# Approximate values from a learned model

crystal	space group	case	functional	remark	result
cubic Au(111) on top of hexagonal Er(0001)	-	-	ML-r2SCAN+rVV10	this method failed a lab check	work of separation per unit area 3.75 J m⁻²
Pt2Mo2TlNaBr6O6	Pm, monoclinic	-	ML-r²SCAN	-	estimated band-gap energy 0.96 eV
single-layer α-In2Se3 (octahedral In down) in contact with TiN(100)	-	-	ML-r2SCAN+rVV10 with HSE06 band edges	this method failed a lab check	Schottky barrier to the conduction band -0.55 eV
BiHf2LuF14	P1, triclinic	-	ML-r²SCAN	-	static dielectric constant κ 9.8
cubic Co2MnAl(111) on a hexagonal BaAgP(0001) substrate, fit 2	-	-	ML-r2SCAN+rVV10 with HSE06 band edges	this method failed a lab check	Schottky barrier to the conduction band 0.71 eV
Ca6PN2Cl3	C2/m	-	ML-r2SCAN+rVV10	-	average electron effective mass 0.63 m_e
KBrCl	Fmm2, orthorhombic	(100) surface	ML-r²SCAN	-	ionisation energy 6.48 eV
Ru	P63/mmc, hexagonal	dilute Sb solute	ML-r²SCAN	-	ΔH_sol (elemental solute reference) 1.01 eV
InAs–InGaP (In content 87.5%) heterointerface, pseudomorphic on GaAs(001)	-	-	ML-HSE06+SOC	this method failed a lab check	valence band offset Ev(first layer) − Ev(second layer) 0.67 eV
Sc2PdO4	P2/c, monoclinic	-	ML-r²SCAN	-	average lattice thermal conductivity κL at 300 K without isotope scattering (Boltzmann transport equation, r2SCAN) 13.4 W/mK
InPdSm	P-62m, hexagonal	-	ML-r²SCAN	-	plasma frequency 3.54 eV
ZnSe0.875Te0.125/In0.0625Al0.9375As0.625Sb0.375 on GaAs(001)	-	-	ML-HSE06+SOC	this method failed a lab check	conduction band offset Ec(second layer) − Ec(first layer) 0.05 eV
a-Si35.7Ca3.1O34.9N26.3	-	-	ML-r2SCAN+rVV10	a learned potential made the glass	energy of formation from the elements -2.09 eV atom⁻¹
Er5C2I9	P21/c	-	ML-r2SCAN+rVV10	-	effective hole mass 7.2 m_e
SnZnRu4Ta2	I41/amd, tetragonal	(110) surface	ML-r²SCAN	-	vacuum work function 4.51 eV
La5SbS4	I4/mmm, tetragonal	-	ML-HSE	-	estimated band-gap energy 0.00 eV
Ta(110) on W2B(101) (CuAl2 structure)	-	-	ML-r2SCAN+rVV10	this method failed a lab check	interface separation energy 5.46 J m⁻²
Mg2Au deposited on diamond(111)	-	-	ML-r2SCAN with HSE06 band edges	this method failed a lab check	Schottky barrier to the conduction band 4.31 eV
VNaP2Se6	C2, monoclinic	-	ML-r2SCAN+rVV10	-	average electron effective mass 5.1 m_e
TaGaO4	P2/c, monoclinic	Cl(O) defect	ML-HSE	further charges may be stable	(+/0) donor level above the valence band 4.53 eV
amorphous Al45Hf30La25 oxide	-	-	ML-r2SCAN with HSE06's shift	a learned potential made the glass; this method failed a lab check	estimated Tauc optical gap 5.80 eV
Sn2Ge6Bi	R3, rhombohedral	-	ML-r2SCAN, quasi-harmonic to first order	-	direction-averaged linear expansion coefficient αL(300 K) computed with the r2SCAN functional 9.0 ppm/K
CuZr2Ge4	Cmcm, orthorhombic	-	ML-r²SCAN	-	plasma frequency 3.30 eV
LiSrRhF6	P312	-	ML-r²SCAN	-	static dielectric constant κ 6.12